1. Cr4NpLa3O16 (P-4, no. 81): ML-r2SCAN+U crystal density 5.65 g/cc
2. Sc6Ni2SrO12 (P-6, no. 174): ML-r2SCAN crystal density 4.67 g/cc
3. Pt2Ir2Zn3Mg (Fm-3m, no. 225): ML-r2SCAN crystal density 14.6 g/cc
4. C4N2S2BrF (Pnma, no. 62): ML-r2SCAN+rVV10 crystal density 2.41 g/cc
5. ZnCdSiTe4 (I-4, no. 82): ML-r2SCAN crystal density 5.36 g/cc
6. Ag2MgSnSeS3 (P1): ML-HSE06+D3 crystal density 4.66 g/cc
7. TiMnTeO6 (P-4, no. 81): ML-r2SCAN+U+rVV10 crystal density 5.28 g/cc
8. Nb2Ag5I3O17 (Pm-3m): ML-PBEsol crystal density 6.66 g/cc
9. W3Pt2N9 (R3m, no. 160): ML-r2SCAN crystal density 11.3 g/cc
10. AlTi6Zn5 (C2/m, no. 12): ML-r2SCAN crystal density 5.70 g/cc
11. TiPdSc3 (Cmcm, no. 63): ML-r2SCAN crystal density 4.69 g/cc
12. Sr3NiV3 (C2/m): ML-r2SCAN crystal density 3.97 g/cc
13. In4Ra5Te4O7 (Imm2, no. 44): ML-r2SCAN+rVV10 crystal density 7.10 g/cc
14. Pt2Cu3GeTe12 (P2/m): ML-r2SCAN+rVV10 crystal density 7.98 g/cc
15. Au6ZrMg2Rb2S6 (P21/c, no. 14): ML-r2SCAN+rVV10 crystal density 6.79 g/cc
16. Be2Ni2MgLa (P-3m1, no. 164): ML-r2SCAN crystal density 5.31 g/cc
17. Ir3Y10O13 (I4mm, no. 107): ML-r2SCAN crystal density 7.31 g/cc
18. RhPtCo4 (P-1, no. 2): ML-r2SCAN crystal density 12.0 g/cc
19. Zn2Cs3SbSe2 (C2/m, no. 12): ML-HSEsol crystal density 4.79 g/cc
20. Rb3TeF (Pm-3m, no. 221): ML-r2SCAN+rVV10 crystal density 4.10 g/cc
21. Y2BaSe4 (C2/m, no. 12): ML-r2SCAN crystal density 4.84 g/cc
22. YAu8Ga2 (C2/m): ML-r2SCAN crystal density 14.9 g/cc
23. V3O3Se (R-3): ML-r2SCAN crystal density 5.21 g/cc
24. Na2FeCrTe4 (P-3m1): ML-r2SCAN+U crystal density 5.25 g/cc
25. lutetium scandate (Pnma, no. 62): ML-r2SCAN crystal density 7.45 g/cc
26. SnMg7Ag16Ge8S32 (P-4, no. 81): ML-HSEsol crystal density 4.20 g/cc
27. Hf3GaO (Pnma): ML-r2SCAN crystal density 12.6 g/cc
28. ThIn2O4 (P4/mmm, no. 123): ML-r2SCAN crystal density 7.35 g/cc
29. W2AgTa3 (P4/mmm, no. 123): ML-r2SCAN crystal density 16.6 g/cc
30. ZnRu2Zr3 (P4/mmm, no. 123): ML-r2SCAN crystal density 8.53 g/cc
31. NiSrC (C2/m, no. 12): ML-r2SCAN crystal density 4.81 g/cc
32. BaSc3Cr8Co4 (F-43m): ML-r2SCAN crystal density 5.95 g/cc